Formula  Theory  Remark  Barrier height ΦBn [eV]
Ti₃SiC₂/β-Ga₂O₃(100) metal-semiconductor junction  ML-r2SCAN with HSE06 band edges  this method failed a lab check  -0.01